Machine-learning estimates, not calculations

- hafnium oxide (HfO₂) in Pca2₁, Co–O defect pair (Coᵢ–Oᵢ): ML-HSE (remark: shallow levels aren't counted) transition level above valence band (-1/-2) 4.65 eV